Surrogate-model predictions for real and hypothetical materials:

Q: What does ML-HSE give for the (11-23) surface of MgGa4Sb4Te [R3m] (from the bulk band edges)?
A: The IP is 4.82 eV.

Task: estimate the ML-HSE result for the (10-10) trigonal Na3TcO5 surface [P3121, #152] (from the bulk band edges).
Answer: IP 6.43 eV